Machine-learning estimates, not calculations

PdGe(101) covered by Be(0001); surrogate r2SCAN+rVV10; work of separation 2.51 J/m²
NbRh3(100) covered by Zr3Ge(100); surrogate r2SCAN+rVV10; work of separation 4.58 J/m²
CoGe(001) covered by α-W(110); surrogate r2SCAN+rVV10; work of separation 4.53 J/m²
RhF3(10-14) covered by Sr4As2O(001); surrogate r2SCAN+rVV10; work of separation 3.12 J/m²
P-31c Ti6O(0001) on P63/mmc Co(10-11); surrogate r2SCAN+rVV10; work of separation 5.21 J/m²
ζ-Fe2N-structured V2C(111) covered by Ga(010); surrogate r2SCAN+rVV10 (remark: this method has passed no lab check, and failed one on pairs that react); work of separation 3.06 J/m²
Si3Ge(112) [diamond structure (110)] covered by Mg(0001); surrogate r2SCAN+rVV10 (remark: this method failed a lab check: work of separation); work of separation 1.85 J/m²
Mg4Ta2O9(0001) covered by LiGa(111); surrogate r2SCAN+rVV10 (remark: this method failed a lab check: work of separation); work of separation 1.33 J/m²